Approximate values from a learned model.

ML-r2SCAN with HSE06 band edges run on TaScBa2O6 (#225), substitutional Mn impurity at the Sc site (MnSc) (remark: further charges may be stable) finished: donor level (+/0) above E_v = 2.3 eV
ML-HSE06 hybrid DFT run on Be3YP3 (#148), Y on the P site (YP) (remark: further charges may be stable) finished: donor level (+/0) above E_v = 0.7 eV
ML-r2SCAN with HSE06 band edges run on Y3ONS2 (C2/m), S on O's site (remark: further charges may be stable) finished: donor level (+/0) above E_v = 0.6 eV
ML-HSE06 hybrid DFT run on Sc3BiO6 (#26), O self-interstitial (O_i) (remark: further charges may be stable) finished: donor level (+/0) above E_v = 0.5 eV
ML-HSE06 hybrid DFT run on B1 KH, K self-interstitial (K_i) (remark: further charges may be stable) finished: donor level (+/0) above E_v = 4.4 eV
ML-r2SCAN with HSE06 band edges run on K2Y2B2P4O18H2 (#2), substitutional Sr impurity at the K site (SrK) (remark: further charges may be stable) finished: donor level (+/0) above E_v = 6.3 eV
ML-r2SCAN with HSE06 band edges run on W3Se4S2 (#187), S self-interstitial (S_i) (remark: further charges may be stable) finished: donor level (+/0) above E_v = 0.2 eV
ML-HSE06 hybrid DFT run on Zn4CuS4F (#198), F on the Cu site (FCu) (remark: further charges may be stable) finished: donor level (+/0) above E_v = 0.4 eV
ML-HSE06 hybrid DFT run on ordered Rb0.25K0.5Li0.25Pb (#63), substitutional Ba impurity at the Rb site (BaRb) (remark: further charges may be stable) finished: donor level (+/0) above E_v = 0.5 eV
ML-r2SCAN with HSE06 band edges run on Cu3Re3Ge22C2N38 (P-6m2), Re vacancy (remark: further charges may be stable) finished: donor level (+/0) above E_v = 0.7 eV
ML-HSE06 hybrid DFT run on Mg5Sr5P4O4 (#11), P monovacancy (VP) (remark: further charges may be stable) finished: donor level (+/0) above E_v = 2.2 eV
ML-HSE06 hybrid DFT run on Sn3SbF9 (#57), substitutional O impurity at the F site (OF) (remark: further charges may be stable) finished: donor level (+/0) above E_v = 0.9 eV
ML-r2SCAN with HSE06 band edges run on V2Sr2O7 (#12), substitutional Eu impurity at the Sr site (Eu_Sr) (remark: further charges may be stable) finished: donor level (+/0) above E_v = 2.9 eV
ML-r2SCAN with HSE06 band edges run on ZnIn2O4 (Fd-3m), N on O's site (remark: further charges may be stable) finished: donor level (+/0) above E_v = 1.2 eV
ML-HSE06 hybrid DFT run on Sc2AlN3 (R3m), Al on N's site (remark: further charges may be stable) finished: donor level (+/0) above E_v = 2.0 eV
ML-HSE06 hybrid DFT run on ordered Mg0.5Cd0.5SnAs2 (#82), substitutional Sb impurity at the Sn site (SbSn) (remark: further charges may be stable) finished: donor level (+/0) above E_v = 0.8 eV
ML-HSE06 hybrid DFT run on CdCu2SiSe4 (#31), substitutional Pd impurity at the Cd site (PdCd) (remark: further charges may be stable) finished: donor level (+/0) above E_v = 0.0 eV
ML-DD-RSH-CAM run on HfSrN2 (#166), H at an interstitial site (H_i) (remark: further charges may be stable) finished: donor level (+/0) above E_v = 1.3 eV
ML-HSE06 hybrid DFT run on PbCdNa2Se2S2 (#31), substitutional La impurity at the Pb site (LaPb) (remark: further charges may be stable) finished: donor level (+/0) above E_v = 0.6 eV
ML-HSE06 hybrid DFT run on Cd4OS3 (#31), substitutional Pr impurity at the Cd site (PrCd) (remark: further charges may be stable; 4f levels left out) finished: donor level (+/0) above E_v = 1.8 eV
ML-HSE06 hybrid DFT run on Rb2MnH5 (P4/mmm), H vacancy (remark: further charges may be stable) finished: donor level (+/0) above E_v = 1.1 eV
ML-DD-RSH-CAM run on Zr2N2Se (P63/mmc), F on Se's site (remark: further charges may be stable) finished: donor level (+/0) above E_v = 1.2 eV
ML-r2SCAN with HSE06 band edges run on MgP2 (P43212), O on P's site (remark: further charges may be stable) finished: donor level (+/0) above E_v = 1.0 eV
ML-r2SCAN with HSE06 band edges run on TaK7O6 (#146), Ta on the K site (TaK) (remark: further charges may be stable) finished: donor level (+/0) above E_v = 3.6 eV